Estimated by a model fitted to DFT

Formula & Space group & Case & Method & Result \\
\hline
4H-SiC & P6₃mc & Naᵢ-S_C complex & estimated HSE06 & pair binding energy (energy released on pairing) for neutral defects 0.46 eV \\
zincite (ZnO) & - & Crᵢ-Al_Zn complex & estimated HSE06 & pair binding energy (energy released on pairing) for EF at the CBM -0.02 eV \\